Machine-learning estimates, not calculations

- CrB-type NiB(110)/tetragonal NbAs(103): ML-predicted r2SCAN+rVV10 work of separation 2.6 J m-2
- P63/mmc Ta2AlC(0001) on Pnma MoO3(100): ML-predicted r2SCAN+rVV10 (remark: this method failed a lab check: work of separation) work of separation 3.4 J m-2
- tetragonal FePt(100)/orthorhombic Ir2Si(001): ML-predicted r2SCAN+rVV10 work of separation 4 J m-2